Estimates from a network trained on simulations for possibly hypothetical materials (not calculations)

formula	symmetry	case	functional	remark	result
Ti2SnC (titanium tin carbide)	P63/mmc, No. 194	neutral Sn vacancy, Sn-rich limit	ML-DFT-r2SCAN	-	ΔE_f 2.0 eV
Cs2HfI2Br4	I4/mmm	-	ML-r2SCAN+rVV10	-	formation enthalpy -1.8 eV/atom
P-3m1 MgAl2C2(0001) on P21/c As2Se3(010)	-	-	ML-r2SCAN+rVV10 with HSE06 band edges	-	valence band lineup (MgAl2C2 measured from As2Se3) 1.0 eV
Mg3La2N4	C2/c, No. 15	-	ML-DFT-r2SCAN	-	bulk modulus 113 GPa
CdS0.0625Se0.625Te0.3125/In0.25Al0.75P on AlP0.5625Sb0.4375(001)	-	-	ML-HSE06+SOC	this method failed a lab check	conduction band lineup (In0.25Al0.75P measured from CdS0.0625Se0.625Te0.3125) 0.5 eV
TaCdCaN3	Cc, No. 9	-	ML-DFT-HSE06	-	total (electronic + ionic) dielectric constant 11
GaTc4B	P4/mcc, No. 124	(221)-oriented surface	ML-DFT-r2SCAN	-	work function φ 4.7 eV
LiGeCl3	R3m, No. 160	-	ML-r2SCAN and r2SCAN+rVV10	-	high-frequency dielectric constant 3.5
Zr2Hf3Ge3	Cmcm, No. 63	-	ML-DFT-r2SCAN	-	formation enthalpy -0.8 eV/atom
amorphous Na24As18Sb11Te47	-	-	ML-r2SCAN+rVV10	a learned potential made the glass	ρ 5.1 g/cm3
VO5Ta	Cc, No. 9	-	ML-DFT-r2SCAN	-	high-frequency dielectric constant 4.8
Ti5Si2Sb	I4/mcm, No. 140	(112)-oriented surface	ML-DFT-r2SCAN	-	E_surf 1.9 J m⁻²